Machine-learning estimates, not calculations

crystal, functional, separation work [J/m^2]
P63/mmc NiAs(10-10) on P4/mmm TaRu(101), surrogate r2SCAN+rVV10, 3.2